Machine-learning estimates, not calculations

ZB InP, substitutional gallium on the phosphorus sublattice next to a Sr_In substitution | ML-predicted HSE06 (remark: shallow levels aren't counted) | position of the +3/+1 level above the VBM: 0.37 eV
β-Si3N4 (space group P63/m), Zr_Si-Fe_i pair | ML-estimated HSE06 (remark: shallow levels aren't counted) | transition level above valence band (-1/-2): 4.91 eV
4H-SiC (space group P63mc), complex of one S atom in place of a host C atom and the Pd_C substitutional defect at nearest-neighbour separation | ML-predicted HSE06 (remark: shallow levels aren't counted) | transition level above valence band (+2/+1): 1.19 eV
rutile (TiO2), Al_Ti-B_Ti pair | ML-predicted HSE06 (remark: shallow levels aren't counted) | +1/0 level relative to the VBM: 0.5 eV
hafnon, HfSiO4, Mg at a Hf site paired with substitutional Nb on the Hf sublattice | ML-estimated HSE06 (remark: shallow levels aren't counted) | energy of the 0/-1 transition above the valence band top: 0.72 eV
cubic Sc2O3 (space group Ia-3), C on O's site next to In on Sc's site | estimated HSE06 (remark: shallow levels aren't counted) | transition level above valence band (0/-1): 3.17 eV
bixbyite Y2O3, C_Y-Mn_Y complex | surrogate HSE06 (remark: shallow levels aren't counted) | thermodynamic +1/0 level above the valence band: 2.51 eV
α-Al2O3, Re on the Al sublattice paired with substitutional Fe on the Al site at nearest-neighbour distance | ML-HSE06 (remark: shallow levels aren't counted) | thermodynamic charge transition level (+2/+1) from the valence band: 2.67 eV
Hf0.5Zr0.5O2 in hafnia's polar orthorhombic form, with Hf and Zr in alternate (001) planes, nearest-neighbour pair of the Zn-on-Zr substitution and Si on the Hf sublattice | estimated HSE06 (remark: shallow levels aren't counted) | 0/-1 thermodynamic level (from VBM): 1.27 eV
wurtzite AlN, nearest-neighbor pair of a V_N vacancy and an In_Al substitution | ML-HSE06 (remark: shallow levels aren't counted) | position of the +3/+2 level above the VBM: 0.52 eV
α-quartz SiO2, nearest-neighbor pair of a Cu interstitial and a B_Si substitution | estimated HSE06 (remark: shallow levels aren't counted) | ε(+1/0) − E_V: 2.74 eV
monoclinic ZrO2, Ta_Zr substitutional defect with a single W atom replacing Zr as its nearest neighbour | ML-estimated HSE06 (remark: shallow levels aren't counted) | ε(0/-1) − E_V: 4.77 eV
bixbyite In2O3 (space group Ia-3), substitutional Mo on the In site with a single Sr atom replacing In as its nearest neighbour | ML-predicted HSE06 (remark: shallow levels aren't counted) | position of the +2/+1 level above the VBM: 2.01 eV
In0.5Ga0.5As, with In and Ga in alternate (001) planes (the real alloy is mostly random), Al on In's site next to interstitial Mn | ML-HSE06 (remark: shallow levels aren't counted) | transition level above valence band (+1/0): 0.51 eV
germanium, Zn on Ge's site next to Zn on Ge's site | ML-predicted HSE06 (remark: shallow levels aren't counted) | transition level for -1/-2 relative to the VBM: 0.15 eV
silicon, interstitial Co as a nearest neighbour of C at a site normally held by Si | surrogate HSE06 (remark: shallow levels aren't counted) | ε(+1/0) − E_V: 0.9 eV